Crystal; Space group; Case; Functional; Remark; Result
bismuth antimonate (BiSbO4); P2/c, no. 13; bismuth vacancy, at the chemical potential limit most favorable to the defect; ML-r2SCAN with HSE06 band edges; further charges may be stable; formation energy with Fermi level in mid gap 3.26 eV
Na14BeZn11S19; Pnma, no. 62; gadolinium at the sodium position, at the chemical potential limit most favorable to the defect; ML-r2SCAN with HSE06 band edges; further charges may be stable; formation energy with Fermi level in mid gap 0.65 eV
BiYS3; P21/m; Y on Bi's site, in the growth that favours it most; ML-r2SCAN+rVV10 with HSE06 band edges; further charges may be stable; formation energy with Fermi level in mid gap 0.06 eV
LiErSe2; P-1; Se vacancy, in the growth that favours it most; ML-r2SCAN+rVV10 with HSE06 band edges; further charges may be stable; formation energy with Fermi level in mid gap 0.45 eV
Ag2CdSiSe3S; Cm, no. 8; zinc at the silicon position; an ML model of the study of a defect (r2SCAN+rVV10, against HSE06's band edges); further charges may be stable; defect's formation energy in mid-gap, under the growth that favours it 1.13 eV
dibismuth tritelluride (Bi2Te3); R-3m, no. 166; yttrium at the bismuth position, at the chemical potential limit most favorable to the defect; ML-r2SCAN+rVV10 with HSE06 band edges; further charges may be stable; formation energy with Fermi level in mid gap 0.10 eV
MgAlSbTe; Pc, no. 7; ruthenium at the aluminum position; an ML model of the study of a defect (r2SCAN+rVV10, against HSE06's band edges, with one trapped carrier's self-interaction removed); further charges may be stable; defect's formation energy in mid-gap, under the growth that favours it 3.00 eV
Th3ZrO8; P-1; interstitial H; an ML model of the study of a defect (r2SCAN, against HSE06's band edges); further charges may be stable; defect's formation energy in mid-gap, under the growth that favours it 1.00 eV
CdInPSe; R3m, no. 160; antisite cadmium on the indium sublattice, at the chemical potential limit most favorable to the defect; ML-r2SCAN+rVV10 with HSE06 band edges; further charges may be stable; formation energy with Fermi level in mid gap 0.61 eV
indium(II) selenide (InSe); R3m, no. 160; oxygen at the selenium position, at the chemical potential limit most favorable to the defect; ML-r2SCAN+rVV10 with HSE06 band edges; further charges may be stable; formation energy with Fermi level in mid gap 0.75 eV
Pb3Sc4O12; R3; O vacancy, in the growth that favours it most; ML-r2SCAN with HSE06 band edges; further charges may be stable; formation energy with Fermi level in mid gap 0.57 eV
carborundum (SiC); R3m, no. 160; gallium at the carbon position, at the chemical potential limit most favorable to the defect; ML-r2SCAN with HSE06 band edges; further charges may be stable; formation energy with Fermi level in mid gap 6.88 eV
YMg16Ta8Al7N32; Pbca, no. 61; nitrogen vacancy; an ML model of the study of a defect (r2SCAN, against HSE06's band edges); further charges may be stable; defect's formation energy in mid-gap, under the growth that favours it 1.14 eV
Cs2HfBi2; Ibam, no. 72; hafnium self-interstitial, at the chemical potential limit most favorable to the defect; ML-r2SCAN+rVV10 with HSE06 band edges; further charges may be stable; formation energy with Fermi level in mid gap 2.34 eV
dirubidium tungstate (Rb2WO4); I4/mmm, no. 139; tungsten self-interstitial, at the chemical potential limit most favorable to the defect; ML-r2SCAN with HSE06 band edges; further charges may be stable; formation energy with Fermi level in mid gap 0.41 eV
YSi3N5; P2_12_12_1, no. 19; antisite nitrogen on the silicon sublattice, at the chemical potential limit most favorable to the defect; ML-r2SCAN with HSE06 band edges; further charges may be stable; formation energy with Fermi level in mid gap 7.32 eV